BiRhSe (P213), Br on Se's site by ML-r²SCAN with HSE06 band edges (remark: further charges may be stable) → (+/0) thermodynamic transition level below the conduction band edge 0.0 eV
Li2YF5 (Cmcm) by ML-r²SCAN shifted to the HSE06 gap → photon energy at which the direct absorption coefficient reaches 1 μm⁻¹ 9.7 eV